| Crystal | Theory | Remark | Electron barrier height [eV] |
|---|---|---|---|
| SnS monolayer supported on Re(0001) | ML-r²SCAN+rVV10 with HSE06 band edges | this method failed a lab check | 0.9 |
| GeS monolayer supported on ZrSiSe | ML-r²SCAN+rVV10 with HSE06 band edges | this method failed a lab check | 1.7 |
| monolayer α-In2Se3 (octahedral In down) on CoSi2(111) | ML-r²SCAN+rVV10 with HSE06 band edges | this method failed a lab check | -0.4 |
| PbI2 monolayer supported on Ni(100) | ML-r²SCAN+rVV10 with HSE06 band edges | this method failed a lab check | 1.0 |